Properties predicted by machine learning for real and hypothetical materials (not simulated directly).

* InAuCa4 (space group P21/m, monoclinic), (001) surface plane: ML-r2SCAN work function 2.8 eV
* film of rhombohedral AlF3(01-12) on bcc W(100), fit 2: ML-r²SCAN+rVV10 (remark: this method failed a lab check) work of separation 1.3 J/m²
* film of cubic BaO(100) on orthorhombic GeS(100), fit 2: ML-r²SCAN+rVV10 (remark: this method failed a lab check) work of separation 0.7 J/m²
* Cr2MnN3 (space group P-62m, hexagonal), (30-32) surface plane: ML-r2SCAN work function 4.1 eV
* La2GeBr2 (space group P63/mmc, hexagonal): ML-r²SCAN+rVV10 shear modulus 15 GPa
* amorphous Se15As28S57: ML-r²SCAN+D3 (remark: a learned potential made the glass) estimated gap without tail states 2.0 eV
* TiN(001) on a MoO2(010) substrate: ML-r²SCAN+rVV10 (remark: this method failed a lab check) work of separation 1.5 J/m²
* ThPdCa2O6 (space group Pmm2, orthorhombic): ML-r2SCAN formation energy -2.7 eV/atom
* HgPuV2O8 (space group C2/m), (20-1) surface, from the bulk band edges: ML-r²SCAN+U ionization potential 7.7 eV
* V(110)/1L-ZrNCl junction: ML-r²SCAN+rVV10 with HSE06 band edges (remark: this method failed a lab check) electron barrier -0.2 eV
* Sr7La7GeBi13 (space group R-3m, rhombohedral), neutral V_La center, La-rich: ML-r²SCAN+rVV10 formation energy 4.7 eV
* amorphous Sn-Ga-In-O (cation ratio Sn:Ga:In = 70:19:11): ML-r²SCAN+rVV10 (remark: a learned potential made the glass) density 6.4 g/cm³
* GeMoO4 (space group P21/c, monoclinic), neutral V_Mo center, Mo-rich: ML-r2SCAN formation energy 4.9 eV
* CuSbTe2 (space group P3m1, trigonal): ML-r²SCAN+rVV10 mean lattice thermal conductivity with one isotope of each element at 300 K by the Boltzmann equation in r2SCAN 1.5 W/(m K)
* trigonal Pd3P2S8(0001)/cubic BeSe(110), fit 2: ML-r²SCAN+rVV10 with HSE06 band edges valence offset (film less substrate) -0.9 eV
* Ca3ScAlSb4 (space group Pnma): ML-r²SCAN and r²SCAN+rVV10 static dielectric constant 18